Neural-network predictions for possibly hypothetical materials (not simulated directly).

We ran ML-r2SCAN with hybrid band edges on a-Y0.8Si0.2O1.6/Ge (remark: a learned potential made the glass; this method failed a lab check) and found that its electron tunneling barrier is 2.9 eV.

We ran ML-r2SCAN+rVV10 on R-3m NaHoS2(0001) on I-42d CuBSe2(110) (remark: this method failed a lab check) and found that its work per unit area to separate the interface into two free surfaces is 0.2 J/m^2.

We ran ML-r²SCAN on ZrNiAs2 (space group P-3m1) and found that its K_0 is 129 GPa.

When SnTa2O6 (space group Pccn) is calculated with ML-r2SCAN+rVV10, the rigidity modulus is 68 GPa.

When rhombohedral RbSmSe2(10-14) grown on orthorhombic Ca2Si(100) is calculated with ML-r2SCAN+rVV10 with HSE06 band edges (remark: 4f levels left out), the valence band offset (RbSmSe2 relative to Ca2Si) is -2.2 eV.

When TaFe4Si (space group Cmc21) is calculated with ML-r²SCAN, the bulk resistivity at room temperature is 71 μΩ cm.

We ran ML-r²SCAN on MnIn (space group P63/mmc) and found that its bulk resistivity at room temperature is 25 μΩ cm.

When the CuSnSbSe4(011) surface (space group Imma) is calculated with ML-r²SCAN, the surface formation energy is 0.2 J/m^2.

We ran ML-r2SCAN+rVV10 with HSE06 band edges on Fm-3m NaCl(100) on F-43m VFeSb(110) and found that its valence band offset (NaCl relative to VFeSb) is -4.4 eV.

We ran ML-r²SCAN on the Zn2Sn3Pa2O13(001) surface (space group P-1) and found that its ionization potential is 6.8 eV.

When LaMg6ScSb6 (space group R-3) is calculated with ML-r2SCAN+rVV10, the CBM effective mass is 0.7 m0.

We ran ML-r2SCAN+rVV10 with HSE06 band edges on a TiAl3-type NbGa3(001)/tetragonal Sr4As2O(001) stack (remark: this method failed a lab check) and found that its φ_Bn is 0.4 eV.

We ran ML-r2SCAN with HSE06 band edges on the Nb3Pb–4H-SiC(000-1) interface (remark: this method failed a lab check) and found that its φ_Bn is 1.7 eV.

When As2Al2Te3S (space group C2) is calculated with ML-r²SCAN, the high-frequency dielectric constant ε_∞ (r2SCAN) is 9.

We ran ML-r2SCAN+rVV10 on a learned potential's paths on U migration by the vacancy mechanism in NaCuUSe3 (space group Cmcm) (charge: 2, path: the easiest) and found that its migration energy ΔE_m is 1.7 eV.

When CaCu2V2O8 (space group P-1) is calculated with ML-r2SCAN+U and HSE06, the ε_∞ is 4.0.

When CaBe15Ta8N24 (space group P1) is calculated with ML-r2SCANh, the predicted bandgap energy is 3.2 eV.

When Ge2TaMg3C8 (space group P1) is calculated with ML-r2SCAN+rVV10, the predicted bandgap energy is 0.0 eV.

We ran ML-r2SCAN+rVV10 on amorphous Si0.191C0.809:H (11 at.% H, density 1.951 g/cm³) (remark: a learned potential made the glass) and found that its formation energy E_f is 0.4 eV atom⁻¹.

We ran an ML model of a learned potential on amorphous Si55Al30Mg15 oxide and found that its density is 2.5 g/cm³.

We ran ML-r²SCAN on HoGaO3 (space group Pnma) and found that its orientation-averaged linear expansion coefficient α(300 K) is 8 ppm/°C.

When the Cd(0001)/GeO2(110) (rutile structure) interface is calculated with ML-r2SCAN+rVV10 with HSE06 band edges, the φ_Bn is 0.2 eV.

We ran an ML model of a learned potential on amorphous Al0.75Y0.19Si0.06Ox and found that its density is 3.4 g/cm³.

We ran ML-HSE06 with spin–orbit coupling on the InGaAs (In content 62.5%)–AlAs heterointerface, (001) orientation, at the in-plane lattice constant of InP (remark: this method failed a lab check) and found that its conduction band offset (AlAs relative to In0.625Ga0.375As) is 0.7 eV.

When amorphous Si-Te-La-O-N (cation ratio Si:Te:La = 62:34:4, N/(N+O) = 0.2) is calculated with ML-r2SCAN+rVV10 (remark: a learned potential made the glass), the density is 3.8 g/cm³.

We ran ML-r²SCAN on ScTa2Mn6C3 (space group P63/mmc) and found that its Drude plasma energy ħΩ_p is 1.8 eV.

When C5H5ClO3SZn (space group P21/c) is calculated with ML-r2SCAN+rVV10, the K_0 is 15 GPa.

When amorphous Bi0.63Si0.37Ox is calculated with ML-r2SCAN with HSE06's shift (remark: a learned potential made the glass; this method failed a lab check), the predicted optical band gap (Tauc) is 3.8 eV.

We ran ML-r2SCAN with HSE06 band edges on a Nb_{Hf} center in NASICON-type NaHf2(AsO4)3 (under the most favorable growth conditions for the defect) (remark: further charges may be stable) and found that its energy of defect formation with the Fermi level at the gap centre is 1.2 eV.

When the Rh3Se8–diamond(111) interface is calculated with ML-r2SCAN with HSE06 band edges (remark: this method failed a lab check), the φ_Bn is 3.9 eV.

When the NiAl(110)/Li-terminated LiAlO2(101) (γ-LiAlO2 type) interface is calculated with ML-r2SCAN+rVV10 (remark: this method failed a lab check), the reversible work per unit area to separate the interface into two free surfaces is 0.8 J/m^2.

We ran ML-r²SCAN on Ag2Pb8In3 (space group C2/m) and found that its Drude plasma energy ħΩ_p is 4.6 eV.